| Formula | Space group | Theory | E_f [eV per atom] |
|---|---|---|---|
| Ag2La8Al2As2O3 | I4/mmm | ML-r2SCAN+rVV10 | -1.7 |